According to an ML model of the study of a defect (r2SCAN, against HSE06's band edges), N on O's site in BiTaO4 (space group Pnna) (remark: further charges may be stable) has a defect's formation energy in mid-gap, under the growth that favours it of 2.75 eV.
According to an ML model of the study of a defect (r2SCAN+rVV10, against HSE06's band edges), the hydrogen interstitial (H_i) in Nb2ZrCl6 (space group P-1) (remark: further charges may be stable) has a defect's formation energy in mid-gap, under the growth that favours it of 0.93 eV.
At the ML-r2SCAN with HSE06 band edges level, Ga on Si's site in Ga2SiGeC2 (space group Pc) (in the growth that favours it most) (remark: further charges may be stable) shows a formation energy with Fermi level in mid gap of -0.13 eV.
At the ML-r2SCAN+rVV10 with HSE06 band edges level, neodymium at the zinc position (NdZn) in BiZnSr2P (space group P21/m) (at the defect's most favorable μ limit) (remark: further charges may be stable) shows a formation energy with Fermi level in mid gap of 2.23 eV.
At the ML-r2SCAN with HSE06 band edges level, strontium on the yttrium site (SrY) in Al4Y2Sr6O15 (space group C2) (at the defect's most favorable μ limit) (remark: further charges may be stable) shows a formation energy with Fermi level in mid gap of -0.04 eV.
At the ML-r2SCAN with HSE06 band edges level, nickel at the titanium position (NiTi) in TiPdO3 (space group I4/m) (at the defect's most favorable μ limit) (remark: further charges may be stable) shows a formation energy with Fermi level in mid gap of 0.86 eV.
At the ML model of the study of a defect (r2SCAN+rVV10, against HSE06's band edges, with one trapped carrier's self-interaction removed) level, sulfur at the chlorine position (SCl) in CdTl3ICl4 (space group C2/m) (remark: further charges may be stable) shows a defect's formation energy in mid-gap, under the growth that favours it of 0.13 eV.
At the ML-r2SCAN with HSE06 band edges level, Au on B's site in YBO2Se (space group Cmc21) (in the growth that favours it most) (remark: further charges may be stable) shows a formation energy with Fermi level in mid gap of 3.51 eV.